Machine-learning estimates, not calculations

3C-SiC, selenium-tellurium pair (Se_C–Te_Si) by ML-HSE06 => binding energy (positive if they attract) (Se_C(+2) + Te_Si(+2) → Se_C–Te_Si(+4)) -2.38 eV
bixbyite In₂O₃ in Ia3̄, chlorine-fluorine pair (Clᵢ–Fᵢ) by ML-estimated HSE06 => binding energy (positive if they attract) (Cl_i(+1) + F_i(0) → Cl_i–F_i(+1)) 0.31 eV
h-BN in P63/mmc, vacancy of B next to interstitial K by ML-HSE06 => binding energy (positive if they attract) (v_B(-2) + K_i(+1) → v_B–K_i(-1)) 5.18 eV
low quartz (SiO₂), tin-yttrium pair (Sn_Si–Y_Si) by surrogate HSE06 => binding energy (positive if they attract) (Sn_Si(0) + Y_Si(+1) → Sn_Si–Y_Si(+1)) 0.48 eV